These notes report only estimates from a machine-learned model of what the named methods would give, not calculations or measurements. Some random noise has been added.

The relaxed work of adhesion obtained with ML-r2SCAN+rVV10 for the Nb(110)/FeB-type HfSi(210) interface with F at an areal density of 3.8 nm^-2 (remark: this method has passed no lab check, and failed one on pairs that react) is 2.3 J/m2.
ML-HSE06 | Sb occupying one O site adjacent to C substituting for O in Al2O3 (C2/m) | binding energy (separated minus paired, all defects neutral) | 1.1 eV
What does ML-r2SCAN give for the segregation energy per dopant atom of a single Fe interstitial sitting between the PdCu3 film and the Si(111) surface (remark: an idealized interface)? -1.93 eV.
The ML-r2SCAN segregation energy per dopant atom for the CaGe/SiGe(001) heterointerface hosting one Li atom in an interstitial position (remark: an idealized interface) is -0.5 eV.
[ML-HSE06] The binding energy (energy released when two neutral defects form a neutral pair) for a single Pd interstitial in the first coordination shell of the W interstitial in silicon is 0.8 eV.
Within ML-r2SCAN, the segregation energy (energy change on moving the dopant from inside the semiconductor to its most stable interface site) for substitutional Be at the interface that Si(110) forms with V3Si (A15) (remark: an idealized interface) comes to -1.8 eV.
For Au(111) deposited over Ti at an areal density of 6.3 nm^-2 on MoN-ended δ-MoN-type MoN(11-20) (remark: not checked against measurements), the interfacial work of separation expected from ML-r2SCAN is about 3.0 J/m2.
Next is substitutional As on the Sb site with substitutional Ba on the Ga site as its nearest neighbour in GaSb (F-43m) (remark: all defects neutral), where ML-HSE06 puts the pairwise binding energy at 0.7 eV.
As for the Pt(001)/zircon-type HfSiO4(100) interface with 2.6e14 atoms/cm² of S (remark: not checked against measurements), the separation energy per unit area (after relaxation, impurity kept on the side that minimizes the energy) with ML-r2SCAN comes out at 0.2 J/m2.
The ML-r2SCAN prediction for the segregation energy (dopant energy at the best interface site minus that inside the semiconductor) of the Sb_Si substitutional defect in the interfacial region of Er5Si3 (Mn5Si3 type)/SiGe(001) (remark: an idealized interface) is -2.5 eV.
According to ML-HSE06, the binding energy (drop in energy from two distant neutral defects to one neutral pair) for the nearest-neighbour configuration of substitutional Zn on the Ga site and B occupying one Ga site in GaP (F-43m) equals 0.6 eV.
The impurity-modified work of separation obtained with ML-r2SCAN for an overlayer of Pd(001) on VB(101) (CrB structure) with H at a coverage of 1/3 ML at the buried interface (remark: not checked against measurements) is 3.4 J/m2.
Density functional theory with ML-HSE06 puts the neutral-pair binding energy for the Ta_i defect paired with As occupying one Ge site at nearest-neighbour distance in germanium at 0.33 eV.
This section concerns the 1NN complex of an interstitial Cr atom with Ag at an interstitial site in Ge, whose pair binding strength (energy by which the neutral pair lies below its separate neutral constituents) in ML-HSE06 is about 1.1 eV.
